Machine-learning estimates, not calculations

At the surrogate DFT-HSE06 level, the Mo_Zn–Na_i pair in wurtzite ZnO [P6_3mc] (remark: shallow levels aren't counted) shows an E(2+/+) - E_VBM of 2.2 eV.